# Properties predicted by machine learning for known or invented materials (not first-principles results)

| compound | space group | system | functional | remark | result |
|---|---|---|---|---|---|
| CdSe/MgSe0.75Te0.25 on ZnTe(001) | - | - | ML-HSE06 with spin–orbit coupling | this method failed a lab check | valence band offset E_v(CdSe) − E_v(MgSe0.75Te0.25) 0.2 eV |
| Na2Si3O7·H2O | P2_1/c | hydrogen vacancy hopping, ion charge: 2, path: the easiest | ML-r²SCAN on a learned potential's paths | - | E_m 1.0 eV |
| calcium lanthanum fluoride CaLa2F8 | C2/m | - | ML-r²SCAN | - | E_f -3.9 eV atom⁻¹ |
| silver cadmium aluminum oxide AgCd2AlO4 | I-4 | - | ML-r²SCAN+rVV10 | - | electron band mass 0.25 mₑ |